C16H9CrMnO7 in P-1 | ML-HSE06 | estimated electronic band gap 3.72 eV
GdNi$_8$B$_2$PdRu$_2$ in No. 166 | ML-r2SCAN | Drude plasma energy ħΩ_p 2.92 eV
(1 1 0)-oriented La$_3$HfAs$_4$ surface in No. 65 | ML-r2SCAN | γ$_{surf}$ 1.30 J/m2
Y in the Ru matrix (T = 900 K) | ML-r2SCAN | grain boundary segregation free energy -1.08 eV
(1 0 0)-oriented LiV$_3$Rh$_4$Sb$_4$ surface in No. 215 | ML-r2SCAN | E$_{ad}$ of Cl using r²SCAN -1.96 eV
(2 1 1)-oriented orthorhombic GdMn$_2$O$_5$ surface, from the bulk band edges | ML-HSE06 | valence band maximum below the vacuum level 6.87 eV
La2Pd4AgAl3 in P-4m2 | ML-r2SCAN | estimated electronic band gap 0.00 eV
Ag$_3$TaSe$_4$ in No. 215, Ta self-interstitial (Ta$_{\mathrm{i}}$), growth conditions most conducive to defect formation | ML-r2SCAN+rVV10 with HSE06 band edges (remark: further charges may be stable) | defect formation energy at mid-gap 5.09 eV
β-Ga$_2$O$_3$/β-(Al$_x$Ga$_{1-x}$)$_2$O$_3$ (x = 0.75) heterostructure grown on β-Al$_{1.25}$In$_{0.5}$Ga$_{0.25}$O$_3$(−201) | an ML model of a dielectric-dependent hybrid + spin-orbit coupling (remark: this method failed a lab check) | valence-band edge of the first layer above that of the second layer 0.35 eV
AgCd2AlS4 in Cmmm | ML-r2SCAN+rVV10 | electron band mass 0.206 m_e
ordered Ba$_{1.5}$Sr$_{4.5}$ZrO$_8$ in No. 13 | ML-r2SCAN | orientation-averaged linear expansion coefficient α(300 K) 11.3 ×10⁻⁶ K⁻¹
F-43m GaN(110) on Imm2 SrSi6N8(010), fit 2 | ML-r2SCAN+rVV10 with HSE06 band edges | valence-band edge of the film above that of the substrate -0.40 eV
P42/mnm ZnF2(100) on P3121 AlAsO4(01-12), fit 3 | ML-r2SCAN+rVV10 (remark: this method failed a lab check) | separation work 1.43 J/m2
rhodium(V) fluoride (RhF$_5$) in No. 15, (1 1 -1)-oriented surface, from the bulk band edges | ML-HSE06 | valence band maximum below the vacuum level 10.35 eV
Sc$_5$CoNi$_4$ in No. 123 | ML-PBEsol | shear modulus G 51 GPa
MnBr$_2$·4H$_2$O in No. 14 | ML-r2SCAN+U | hole effective mass 10.6 m_e
β-Al$_{0.25}$In$_{0.5}$Ga$_{1.25}$O$_3$/β-Al$_{1.5}$In$_{0.25}$Ga$_{0.25}$O$_3$ heterostructure grown on β-Al$_{0.75}$Ga$_{1.25}$O$_3$(001) | an ML model of a dielectric-dependent hybrid + spin-orbit coupling (remark: this method failed a lab check) | conduction-band edge of the second layer above that of the first layer 1.15 eV
Cu(001)/Ca-terminated CaSnO$_3$(010) interface | ML-r2SCAN+rVV10 with HSE06 band edges | Schottky barrier height for electrons 0.64 eV
TaC$_2$ in No. 194, C vacancy hopping, path: the easiest | ML-r2SCAN on a learned potential's paths | migration barrier 1.78 eV
ordered Sn$_{0.5}$Ge$_{0.5}$Cl$_3$ in No. 163 | ML-r2SCAN+rVV10 | hole effective mass 4.0 m_e
LiTi3N in Pm-3m | ML-r2SCAN | K$_0$ 140 GPa
Sc$_6$MoO$_{12}$ in No. 148, neutral Mo-site vacancy (V$_{\mathrm{Mo}}$), molybdenum-rich environment | ML-r2SCAN | formation energy E$_f$ 14.90 eV
AlBiI4O13 in P-1 | ML-r2SCAN+rVV10 | ΔH$_f$ -0.93 eV/atom
TiGe6Pd2Pt11 in Pnma | ML-r2SCAN | K$_0$ 190 GPa
amorphous SiTeS (atomic ratio Si:Te:S = 14:80:6) | an ML model of a learned potential | density 5.01 g/cm3
amorphous Ta52Hf24La17Nb7 oxide | ML-r2SCAN+rVV10 (remark: a learned potential made the glass) | density 7.65 g/cm3
SrCu$_2$GeS$_4$ in No. 31 | ML-HSE06+D3 | ΔH$_f$ -0.90 eV/atom
K$_4$Sr$_6$Zn$_3$Se$_{19}$ in No. 148 | ML-HSE06 | high-frequency dielectric constant 5.24
(1 0 0)-oriented SrAg$_2$S$_2$ surface in No. 141 | ML-r2SCAN | valence band maximum below the vacuum level 5.07 eV
Ga(010)/SrMoO$_4$(001) interface | ML-r2SCAN+rVV10 with HSE06 band edges | Schottky barrier height for electrons 0.79 eV
Au(111) deposited on Rb$_2$O(111) | ML-r2SCAN+rVV10 with HSE06 band edges (remark: this method failed a lab check) | Schottky barrier height for electrons 2.07 eV
Co on diamond(111) | ML-r2SCAN | interface energy 4.11 J/m2